compound  symmetry  theory  ρ(300 K) [μΩ·cm]
SmAl2In7Pt3  P1  ML-r2SCAN  28
Ca4Zr3Be2C7  Amm2  ML-r2SCAN  54
Ti6NSe2  C2/m  ML-r2SCAN  80
Zr3CN2  Immm  ML-r2SCAN  13
LiCaPd  P4/nmm  ML-r2SCAN  13
Fe3Mn4  I4/mmm  ML-PBEsol  50
Ru13Ge3  Pm-3m  ML-PBEsol  37
Al3VZnCr3Fe8  Fm-3m  ML-PBEsol  68
MnPdAl2  I4/mmm  ML-PBEsol with spin–orbit coupling  25
Zn5S3  P63/mcm  ML-r2SCAN  72
MnSnVSe3  Cmcm  ML-PBEsol  133
Ca8Mg  I4/mmm  ML-PBEsol with spin–orbit coupling  19
RaYMn2  P-3m1  ML-PBEsol  91
Sc2Ag2Sn6GePt3  P-62m  ML-PBEsol  34
Sc7Sn2N6  P63/mmc  ML-r2SCAN  22
LaThPN  P2  ML-r2SCAN  39
Ti3MoB4  Pm  ML-r2SCAN  17
Sn15Ir2Au3  I4/m  ML-r2SCAN  76
Cs2ZrZnPtAu9  P63mc  ML-r2SCAN  44
Mn5Ga8Si10  P-62m  ML-r2SCAN  79
NiIn2  I4/mmm  ML-PBEsol  7
Y7GeSe7Cl4  P-1  ML-r2SCAN  114
SrAg2BiSe4  Ama2  ML-PBEsol with spin–orbit coupling  137
Hf2TlN  P63/mmc  ML-PBEsol with spin–orbit coupling  23